ML-r2SCAN+rVV10 predicts that La3ScTiBi3Cl6 in R3m, rhombohedral has a mean interband ε2 from 800 to 2500 nm of 6.8.

ML-DFT (r2SCAN) predicts that YPtGa2 in Cmcm, orthorhombic has a mean interband ε2 from 800 to 2500 nm of 24.2.

ML-r2SCAN+rVV10 predicts that SrLa5Si6 in C2/m has a mean interband ε2 from 800 to 2500 nm of 27.3.

ML-DFT (r2SCAN) gives Ba2Ag6ZnSn in R-3m a mean interband ε2 from 800 to 2500 nm of 37.0.

ML-DFT (r2SCAN) predicts that La3Ga9CuPdRh in F-43m, cubic has a mean interband ε2 from 800 to 2500 nm of 41.5.

ML-DFT (r2SCAN) gives Hf3Mg3N in Fd-3m, cubic a mean interband ε2 from 800 to 2500 nm of 42.5.

ML-DFT (r2SCAN) predicts that Sr3ZnGa2 in P-3m1, trigonal has a mean interband ε2 from 800 to 2500 nm of 25.6.

ML-r2SCAN+rVV10 gives Sr3Mg2N4 in C2/m a mean interband ε2 from 800 to 2500 nm of 3.1.

ML-DFT (r2SCAN) predicts that Sr4Sc in I4/mmm, tetragonal has a mean interband ε2 from 800 to 2500 nm of 28.2.

ML-DFT (r2SCAN) predicts that CaHfGa2 in Amm2 has a mean interband ε2 from 800 to 2500 nm of 24.9.

ML-r2SCAN+rVV10 gives InGeAu3 in P2_1/m, monoclinic a mean interband ε2 from 800 to 2500 nm of 56.5.

ML-DFT (r2SCAN) gives ThNbW6 in P4/mmm a mean interband ε2 from 800 to 2500 nm of 47.4.

ML-DFT (r2SCAN) predicts that Co2AsP in R-3m has a mean interband ε2 from 800 to 2500 nm of 22.3.

ML-DFT (r2SCAN) predicts that La3Pt7B2 in R-3m, rhombohedral has a mean interband ε2 from 800 to 2500 nm of 37.9.

ML-DFT (r2SCAN) predicts that TiMnRu6S in Fm-3m, cubic has a mean interband ε2 from 800 to 2500 nm of 64.9.

ML-DFT (r2SCAN) predicts that La3Rh4Ga in P4/mmm, tetragonal has a mean interband ε2 from 800 to 2500 nm of 35.5.

ML-DFT (r2SCAN) predicts that Hf4B3 in Pm-3m, cubic has a mean interband ε2 from 800 to 2500 nm of 27.2.

ML-DFT (r2SCAN) predicts that Mg3Ni2Cu in Cmmm, orthorhombic has a mean interband ε2 from 800 to 2500 nm of 25.6.

ML-DFT (r2SCAN) gives ScRhGe2 in P2_1/m, monoclinic a mean interband ε2 from 800 to 2500 nm of 24.5.

ML-DFT (r2SCAN) gives Nb2MoRu9 in P4/mmm, tetragonal a mean interband ε2 from 800 to 2500 nm of 57.8.

ML-DFT (r2SCAN) predicts that Tc2CrSi in Fm-3m, cubic has a mean interband ε2 from 800 to 2500 nm of 28.3.

ML-DFT (r2SCAN) gives MnPd12Au8In3 in P3m1, trigonal a mean interband ε2 from 800 to 2500 nm of 37.2.

ML-DFT (r2SCAN) predicts that Ti4Mn3Ru in I4/m, tetragonal has a mean interband ε2 from 800 to 2500 nm of 37.1.

ML-DFT (r2SCAN) gives CuNi3GeAs2 in R-3m, rhombohedral a mean interband ε2 from 800 to 2500 nm of 35.7.